# Properties predicted by machine learning (not calculations)

We ran ML-r²SCAN+rVV10 and r²SCAN on YMgP2S6 in R3 and found that its largest effective e_31 of a substrate-clamped film is 0.144 C m⁻².
We ran ML-DFT-r2SCAN on InTiTaO6 (indium titanium tantalum oxide) in P312 and found that its largest effective e_31 of a substrate-clamped film is 0.69 C m⁻².
We ran ML-DFT-r2SCAN on Ta2CdAg4SnS10 in P1 and found that its largest effective e_31 of a substrate-clamped film is 0.302 C m⁻².
When SrNa2TiSe3S in P1 is calculated with ML-r²SCAN+rVV10 and r²SCAN, the largest effective e_31 of a substrate-clamped film is 0.271 C m⁻².
We ran ML-r²SCAN+rVV10 and r²SCAN on ZnGeSb2 in I-42d and found that its largest effective e_31 of a substrate-clamped film is 0.143 C m⁻².
When NpO2 in Pmc21 is calculated with ML-DFT-r2SCAN, the largest effective e_31 of a substrate-clamped film is 0.94 C m⁻².
We ran ML-DFT-r2SCAN on MgSnAsP in I212121 and found that its largest effective e_31 of a substrate-clamped film is 0.099 C m⁻².
When SeOP in P21 is calculated with ML-r²SCAN+rVV10 and r²SCAN, the largest effective e_31 of a substrate-clamped film is 0.127 C m⁻².
We ran ML-DFT-r2SCAN on CZSiS in P-421m and found that its largest effective e_31 of a substrate-clamped film is 0.100 C m⁻².
When Y3LuNb2O11 (yttrium lutetium niobium oxide) in Cc is calculated with ML-DFT-r2SCAN, the largest effective e_31 of a substrate-clamped film is 0.99 C m⁻².
When NaNdSiS4 in P21 is calculated with ML-r²SCAN+rVV10 and r²SCAN, the largest effective e_31 of a substrate-clamped film is 0.41 C m⁻².
When ZnSiAsP in Cc is calculated with ML-DFT-r2SCAN, the largest effective e_31 of a substrate-clamped film is 0.148 C m⁻².
When CdBe4Se4S in Imm2 is calculated with ML-r²SCAN+rVV10 and r²SCAN, the largest effective e_31 of a substrate-clamped film is 0.117 C m⁻².
We ran ML-DFT-r2SCAN on AgCdAsS3 in Cc and found that its largest effective e_31 of a substrate-clamped film is 0.360 C m⁻².
We ran ML-r²SCAN+rVV10 and r²SCAN on MgGeF4 in C2 and found that its largest effective e_31 of a substrate-clamped film is 0.43 C m⁻².
When Ca2La2NiTi3O12 in P1 is calculated with ML-DFT-r2SCAN, the largest effective e_31 of a substrate-clamped film is 1.47 C m⁻².
When RbCa2F5 (rubidium calcium fluoride) in C2 is calculated with ML-DFT-r2SCAN, the largest effective e_31 of a substrate-clamped film is 0.228 C m⁻².
We ran ML-DFT-r2SCAN on Sc4Al2Mo3O18 (scandium aluminum molybdenum oxide) in Pca21 and found that its largest effective e_31 of a substrate-clamped film is 0.55 C m⁻².
We ran ML-DFT-r2SCAN on RbGaSnO4 (rubidium gallium tin oxide) in Pna21 and found that its largest effective e_31 of a substrate-clamped film is 0.46 C m⁻².
We ran ML-DFT-r2SCAN on MgInPO in P63mc and found that its largest effective e_31 of a substrate-clamped film is 0.65 C m⁻².
When CuGaGeS4 in I-4 is calculated with ML-r²SCAN+rVV10 and r²SCAN, the largest effective e_31 of a substrate-clamped film is 0.150 C m⁻².
When Mg2MoO4(TeO3) in P21 is calculated with ML-DFT-r2SCAN, the largest effective e_31 of a substrate-clamped film is 0.40 C m⁻².
We ran ML-DFT-r2SCAN on Na5Tm4Si4O16F in I-4 and found that its largest effective e_31 of a substrate-clamped film is 0.352 C m⁻².
We ran ML-r²SCAN+rVV10 and r²SCAN on Sr2CaGe6As6 in R3c and found that its largest effective e_31 of a substrate-clamped film is 0.338 C m⁻².